Estimates from a network trained on simulations for known or invented materials:

Crystal & Symmetry & Method & Result \\
\hline
Nb$_3$TeI$_7$ & P3m1 & ML-r2SCAN & r²SCAN energy gap without spin-orbit interaction 0.72 eV \\
Rb2KBiBr6 & P21/c & ML-r²SCAN+rVV10 & estimated lowest direct bandgap 3.95 eV \\
Hf$_2$Fe$_2$N$_3$ & P$\bar{4}$m2 & ML-r2SCAN & elastic constant C$_{13}$ 122 GPa \\
MgIrRh4In2 & P6/mmm & ML-r2SCAN & bulk modulus under hydrostatic loading 178 GPa \\